{"compound": "Co2S3O12", "space_group": "Pbcn", "system": "oxygen self-interstitial", "method": "ML-DFT-HSE06", "remark": "further charges may be stable", "trap level Et − Ev (+1/0) [eV]": 1.5}
{"compound": "Ag2AlInO4", "space_group": "P-3m1", "system": "Ag on In's site", "method": "ML-r2SCAN with HSE06 band edges", "remark": "further charges may be stable", "trap level Et − Ev (+1/0) [eV]": 0.6}